A machine-learned model estimated all of the following values to approximate the stated functional; they are not calculations or measurements. Some random noise has been added.

As for a complex of a single Sn atom replacing Si and an extra Cu atom between lattice sites at nearest-neighbour separation in SiGe, the defect-pair binding energy (all species neutral, positive for attraction) with ML-HSE06 comes out at 0.3 eV.
Turning to an extra O atom on the monolayer adjacent to a single B atom replacing Mo in monolayer MoSe2 (remark: all defects neutral), the ML-HSE06 pair binding energy amounts to 1.8 eV.
For the binding energy (neutral pair relative to its separate neutral parts, positive if bound) of the nearest-neighbour configuration of the Y_Ge substitutional defect and the As_Ge substitutional defect in SiGe (F-43m), ML-HSE06 yields 1.3 eV.
At the ML-r2SCAN level, the best-site segregation energy (interface minus semiconductor interior) for S at an interstitial site at the Si(111) face beneath a layer of Cu (remark: an idealized interface) is -1.1 eV.
According to ML-HSE06, the binding energy for the nearest-neighbour pair of Na occupying one Ge site and Au substituting for Ge in Ge (remark: all defects neutral) equals about 0.95 eV.
Question: For Nb-ended aluminium diboride-type NbB2(0001) coated with Sb(0001), with 1.43 ML of N at the boundary (remark: this method has passed no lab check, and failed one on pairs that react), what is the work of separation (relaxed separated slabs minus the joined interface, per unit area, with the impurity on its preferred side) in ML-r2SCAN+rVV10? Answer: 0.6 J/m2.
If you need the neutral binding energy (referenced to the two isolated neutral defects, positive if pairing is favoured) for the first-neighbour pair formed by an extra Cu atom between lattice sites and one Cd atom in place of a host Si atom in Si, ML-HSE06 gives 1.3 eV.
The value we adopt for the ML-r2SCAN dopant segregation energy of Te at a site normally held by Si placed at the amorphous Ti0.8B0.2O1.63N0.18-on-SiGe(001) interface (remark: an idealized interface; a learned potential made the glass) is -0.97 eV.
Property: segregation energy; system: substitutional Ge on the Si site located at the Si(001)/K boundary (remark: an idealized interface); ML-r2SCAN value: -0.6 eV.
Q: What is the ML-HSE06 defect-defect binding energy for SiGe with Ru occupying one Si site sitting right next to one Au atom in an interstitial position (remark: all defects neutral)? A: 1.9 eV.
According to ML-r2SCAN+rVV10, the work of separation for a layer of TiAl(101) on a substrate of Hf-ended SrHfO3(101) (orthorhombic perovskite structure) with 0.90 ML of C sandwiched between them (remark: this method failed a lab check: a work of adhesion's change between two substrates) equals 0.8 J/m2.
In the case of substitutional S on the Si site adjacent to substitutional Mo on the Si site in silicon, the binding energy (separated minus paired, all defects neutral) from ML-HSE06 is 2.1 eV.
Method: ML-r2SCAN+rVV10; property: relaxed work of separation (cost per unit area of detaching the film, with the impurity on the more favourable face); structure: an interface holding Cl impurities at 8.2e14 cm⁻² between W(110) and polar orthorhombic hafnia-type HfO2(110) (remark: this method failed a lab check: a work of adhesion's change between two substrates); value: about 0.50 J/m².
In this work, the association energy (energy released on pairing, with all species neutral) for F substituting for O with one In atom in place of a host Zr atom as its nearest neighbour in HfZrO4 (Pc) at the ML-HSE06 level is 5.03 eV.
